Neural-network predictions for real and hypothetical materials (not first-principles results):

Formula  Space group  System  Method  Result
cubic Bi₂AgCuSbO₇  #215  -  ML-r2SCAN  single-crystal elastic constant C11 182 GPa
orthorhombic Ga₃Ti₈MgC₆  #42  -  ML-r2SCAN  imaginary part of the relative permittivity at 633 nm 18.3
Fe2Ni8Al  C2/m  -  ML-r2SCAN  Θ_D 483 K
ScSeO4  P2/c  neutral Sc vacancy, Sc-rich  ML-r2SCAN  ΔM_tot 1.04 μB
Te2H14F2Fe2N2O10S2  P-1  -  ML-r²SCAN+U+rVV10  mean sound speed 2.49 km s⁻¹
monoclinic Co₂FeBe₃Ti₅Sr  #8  -  ML-r2SCAN  Young's modulus 134 GPa
YMg4InFe6Au8  P-3m1  -  ML-r2SCAN  net magnetization 0.156 μB per atom
orthorhombic Al₃Nb₁₂Ti  #47  -  ML-r2SCAN  density 7.39 g/cm^3